Estimated by a model fitted to DFT

estimated r2SCAN+rVV10 gives a film of dinickel germanide (100) on strontium tungstate (112) (remark: this method failed a lab check: work of separation) a work of separation of 1 J/m².

estimated r2SCAN+rVV10 gives a film of Ru7B3(10-10) on zirconium dihydride (101) a work of separation of 3.6 J/m².

estimated r2SCAN+rVV10 gives Pnma CaTiO3(001) on Pbcn CaNb2O6(010) a work of separation of 1.3 J/m².

estimated r2SCAN+rVV10 gives a film of dimolybdenum nitride (001) on Sr2Nb5O9(001) a work of separation of 2.9 J/m².

estimated r2SCAN+rVV10 predicts that a rhodium(111) coating on CrB-type yttrium monosilicide (010) (remark: this method has passed no lab check, and failed one on pairs that react) has a work of separation of 3.5 J/m².

estimated r2SCAN+rVV10 predicts that a film of yttrium monoselenide (100) on Hf2N2S(01-11) (remark: this method failed a lab check: work of separation) has a work of separation of 0.8 J/m².

estimated r2SCAN+rVV10 gives a film of ditungsten boride (101) on LaMg3(110) a work of separation of 3 J/m².

estimated r2SCAN+rVV10 predicts that a film of AgScSe2(0001) on indium antimonide (100) has a work of separation of 1.1 J/m².

estimated r2SCAN+rVV10 gives a film of titanium(10-10) on Sb2Te2Se(0001) (remark: this method failed a lab check: work of separation) a work of separation of 2.7 J/m².

estimated r2SCAN+rVV10 predicts that Ibam SiSe2(010) on P213 ZrOS(100) has a work of separation of 0.7 J/m².

estimated r2SCAN+rVV10 predicts that a vanadium(110) coating on indium oxide (110) (bixbyite type) (remark: this method failed a lab check: a work of adhesion's change between two substrates) has a work of separation of 4.1 J/m².

estimated r2SCAN+rVV10 predicts that a gold(111) coating on Ta-terminated 211 MAX-type Ta2AlC(0001) (remark: this method has passed no lab check, and failed one on pairs that react) has a work of separation of 4 J/m².